ML-r2SCAN predicts that the a-SiO2/a-HfO2 interface with Lu–Zr oxide interlayer (cation ratio 50:50) (remark: a learned potential made the glass; this method failed a lab check; the HfO2 is largely crystalline) has a ΔVth of -0.143 V. ML-r2SCAN predicts that the a-SiO2/a-HfO2 interface with B–In oxide interlayer (cation ratio 50:50) (remark: a learned potential made the glass; this method failed a lab check; the HfO2 is largely crystalline) has a ΔVth of -0.122 V.